# Predictions of a model fitted to DFT for real and hypothetical materials (not first-principles results)

ML-DFT-r2SCAN run on Sc8Tc in I4/mmm finished: volume-normalised absorption cross-section of a small spherical particle in water over 400–700 nm = 17.9 μm²/μm³
ML-DFT-r2SCAN run on Zr3CoRu2 in P4/mmm finished: minimum unscreened ħω_p over polarizations = 3.92 eV